# Output of a DFT surrogate (not first-principles results)

1. ZnZrTa2O8 in P2: ML-hybrid DFT (HSE06) (remark: without LO-TO splitting) top zone-centre optical mode 872 cm⁻¹
2. Si$_{19.6}$Al$_{14.8}$Sc$_{5.6}$O$_{40.2}$N$_{19.8}$ glass: ML-r²SCAN+rVV10 (remark: a learned potential made the glass) modulus of elasticity in tension 147 GPa
3. Ag$_{8}$ThTe$_{6}$ in R$\bar{3}$, No. 148: ML-r²SCAN+rVV10 estimated electronic band gap 1.00 eV
4. MnSr$_{2}$ in I4/mmm, No. 139, (1 1 4) surface plane: ML-DFT (r2SCAN) workfunction 2.62 eV
5. Ag(001)/K-terminated KMgF$_{3}$(001) (cubic perovskite structure) interface: ML-r²SCAN+rVV10 with HSE06 band edges Φ$_{Bn}$ 5.30 eV
6. TiMo2Al in Fm-3m: ML-DFT (r2SCAN) intraband plasma frequency 5.13 eV
7. Cs$_{2}$In$_{4}$Sn$_{2}$Te$_{3}$Se$_{7}$ in C2/c, No. 15: ML-r²SCAN+rVV10 and PBEsol+U optical permittivity ε$_{opt}$ 6.73
8. PaCoC$_{2}$ in P4/nmm, No. 129: ML-DFT (r2SCAN) shear modulus μ 133 GPa
9. Ba$_{2}$GeO$_{4}$ in Pnma, No. 62, oxygen-site bromine (Br$_{\mathrm{O}}$): ML-hybrid DFT (HSE06) (remark: further charges may be stable) (+1/0) thermodynamic transition level above the valence band edge 4.19 eV
10. Li$_{3}$Mn$_{2}$PaSe$_{6}$ in C2/m, No. 12, (2 0 $\bar{1}$) surface plane: ML-DFT (r2SCAN) specific surface energy 0.36 J m⁻²
11. Th$_{2}$Sc$_{6}$Re$_{2}$NiRu$_{5}$ in Fm$\bar{3}$m, No. 225: ML-DFT (PBEsol) bulk elastic modulus 146 GPa
12. TlCrGeSeS3 in P21/m, S on Se's site: ML-r²SCAN+rVV10 with HSE06 band edges (remark: further charges may be stable) (+1/0) thermodynamic transition level above the valence band edge 0.01 eV